Estimates for ideal, clean interfaces

We ran ML-r2SCAN+rVV10 on trigonal PtSe₂ (0001)/CsCl-type HoHg (110) and found that its ideal work of separation (W_sep) is 1.7 J/m2.
When Fm-3m Pt(100) on P-3m1 SiTe2(10-10) is calculated with ML-r2SCAN+rVV10, the ideal work of separation (W_sep) is 3 J/m2.
We ran ML-r2SCAN+rVV10 on β′-NbRu (101)/fcc Cu (100) and found that its ideal work of separation (W_sep) is 4 J/m2.
We ran ML-r2SCAN+rVV10 on Pm-3m AuZn(110) on Fd-3m LiGa(110) and found that its ideal work of separation (W_sep) is 1.9 J/m2.
We ran ML-r2SCAN+rVV10 on rhombohedral Ni₃S₂ (011̄2)/monoclinic Ga₂O₃ (100) (remark: this method failed a lab check: work of separation) and found that its ideal work of separation (W_sep) is 0.9 J/m2.
We ran ML-r2SCAN+rVV10 on I41md NbP(001) on I4122 CdAs2(110) (remark: this method failed a lab check: work of separation) and found that its ideal work of separation (W_sep) is 2.9 J/m2.
When zircon-type HfSiO₄ (100)/hexagonal GdInO₃ (101̄0) is calculated with ML-r2SCAN+rVV10, the ideal work of separation (W_sep) is 2 J/m2.
We ran ML-r2SCAN+rVV10 on cubic Nb₃Ge (100)/cubic GaAs (100) (remark: this method failed a lab check: work of separation) and found that its ideal work of separation (W_sep) is 2.7 J/m2.
We ran ML-r2SCAN+rVV10 on F-43m BeS(100) on P63/mmc InSe(0001) and found that its ideal work of separation (W_sep) is 0.3 J/m2.
When body-centered tetragonal In (101)/bcc Nb (100) is calculated with ML-r2SCAN+rVV10, the ideal work of separation (W_sep) is 2.9 J/m2.
We ran ML-r2SCAN+rVV10 on rhombohedral RhF₃ (011̄2)/hexagonal BN (0001) and found that its ideal work of separation (W_sep) is 0.4 J/m2.
When P41212 SiO2(001) on P63mc CdS(11-20) is calculated with ML-r2SCAN+rVV10, the ideal work of separation (W_sep) is 1.5 J/m2.